| Compound | Space group | Case | Method | Activation barrier for hopping [eV] |
|---|---|---|---|---|
| ZnSi2 (zinc silicide) | R-3m | Si vacancy (V_Si) diffusion, path: the easiest | ML-r2SCAN on a learned potential's paths | 0.31 |
| Ba3Fe2O6 (barium iron oxide) | I4/mmm | O vacancy (V_O) diffusion, ion charge: -2, path: the easiest | ML-r2SCAN on a learned potential's paths | 0.79 |
| CuFeO3 (copper iron oxide) | P6_3/mmc | interstitial Fe (Fe_i) diffusion, ion charge: 1, path: the easiest | ML-r2SCAN on a learned potential's paths | 1.28 |
| Ga2CdSiAs4 | I-42m | interstitial As (As_i) diffusion, path: the easiest | ML-r2SCAN+rVV10 on a learned potential's paths | 0.49 |
| CaZn5 | P6/mmm | Zn migration by the vacancy mechanism, path: the easiest | ML-r2SCAN on a learned potential's paths | 0.39 |
| Gd5Ge3O | P6_3/mcm | O vacancy (V_O) diffusion, ion charge: -2, path: the easiest | ML-HSE06 on a learned potential's paths | 1.82 |
| ScGeO3 | P-31m | Ge vacancy (V_Ge) diffusion, ion charge: 2, path: the easiest | ML-r2SCAN on a learned potential's paths | 1.80 |
| CsBa4V17O34 (cesium barium vanadium oxide) | P2_13 | O vacancy (Vac_O) diffusion, path: the easiest | ML-r2SCAN on a learned potential's paths | 0.79 |
| Ta12RhPd5 intermetallic | C2/m | Ta vacancy (V_Ta) diffusion, path: the easiest | ML-r2SCAN+rVV10 on a learned potential's paths | 1.23 |
| Ba15SrCu16O24 (barium strontium copper oxide) | Cm | Cu vacancy (V_Cu) diffusion, ion charge: 1, path: the easiest | ML-HSE06 on a learned potential's paths | 1.44 |
| ZrTaAl intermetallic | P4/nmm | Al vacancy (V_Al) diffusion, path: the easiest | ML-r2SCAN on a learned potential's paths | 0.99 |
| monoclinic WZnO4 | - | Zn vacancy (V_Zn) diffusion, ion charge: 2, path: the easiest | ML-r2SCAN on a learned potential's paths | 1.31 |
| Ag13Pt6 | Cm | Ag migration by the vacancy mechanism, path: the easiest | ML-r2SCAN on a learned potential's paths | 0.61 |
| Ti7NbC8 (titanium niobium carbide) | Fm-3m | C vacancy (V_C) diffusion, path: the easiest | ML-r2SCAN on a learned potential's paths | 4.30 |
| Mn5Ag3 | P63/mcm | Mn migration by the vacancy mechanism, path: the easiest | ML-r2SCAN on a learned potential's paths | 0.67 |
| SiTe2 | P-3m1 | Te vacancy (V_Te) diffusion, path: the easiest | ML-r2SCAN+rVV10 on a learned potential's paths | 0.81 |
| Ba4Te3 (barium telluride) | Pm-3m | interstitial Te (Te_i) diffusion, path: the easiest | ML-r2SCAN+rVV10 on a learned potential's paths | 0.56 |
| Sr8PdZn2 intermetallic | C2/m | Sr vacancy (V_Sr) diffusion, path: the easiest | ML-r2SCAN+rVV10 on a learned potential's paths | 0.37 |
| Tl2InTaSe4 | I-42m | Ta migration by the interstitial mechanism, charge: 1, path: the easiest | ML-HSE06 on a learned potential's paths | 0.91 |
| Y2Si2O7 | P2_1/c | interstitial Y (Y_i) diffusion, ion charge: 3, path: the easiest | ML-HSE06 on a learned potential's paths | 1.61 |
| Cu2InYTe4 (copper indium yttrium telluride) | I-42m | interstitial Cu (Cu_i) diffusion, ion charge: 1, path: the easiest | ML-r2SCAN+rVV10 on a learned potential's paths | 0.19 |
| Hf3Cu3BiS8 (hafnium copper bismuth sulfide) | C2/m | S vacancy (V_S) diffusion, path: the easiest | ML-r2SCAN on a learned potential's paths | 1.45 |
| Hf14ZrNbO32 (hafnium zirconium niobium oxide) | P1 | O vacancy (V_O) diffusion, ion charge: -2, path: the easiest | ML-r2SCAN on a learned potential's paths | 1.16 |
| Sr6P2NCl3 | R3 | Sr vacancy (V_Sr) diffusion, ion charge: 1, path: the easiest | ML-HSE06 on a learned potential's paths | 0.87 |
| Na3Li9Sn4O14 (sodium lithium tin oxide) | P-6c2 | Sn vacancy (V_Sn) diffusion, ion charge: 3, path: the easiest | ML-HSE06 on a learned potential's paths | 1.72 |
| CuGa5S8 (copper gallium sulfide) | C2 | interstitial S (S_i) diffusion, path: the easiest | ML-HSE06 on a learned potential's paths | 0.54 |
| Rb2ZrAs2S6 | P-3 | Zr migration by the interstitial mechanism, charge: 2, path: the easiest | ML-HSE06 on a learned potential's paths | 1.31 |
| SrSe (strontium selenide) | Fm-3m | interstitial Sr (Sr_i) diffusion, ion charge: 2, path: the easiest | ML-r2SCAN+rVV10 on a learned potential's paths | 0.91 |
| InAl3P4 | P21 | Al migration by the interstitial mechanism, charge: 3, path: the easiest | ML-HSE06 on a learned potential's paths | 1.39 |
| Zr5AgHg2 intermetallic | C2 | Ag vacancy (V_Ag) diffusion, path: the easiest | ML-r2SCAN on a learned potential's paths | 1.25 |
| Na6FeS4 (sodium iron sulfide) | P6_3mc | interstitial Fe (Fe_i) diffusion, ion charge: 2, path: the easiest | ML-HSE06 on a learned potential's paths | 0.87 |
| Bi2VTe5 (bismuth vanadium telluride) | R-3m | interstitial vanadium diffusion, path: the easiest | ML-r2SCAN+rVV10 on a learned potential's paths | 0.90 |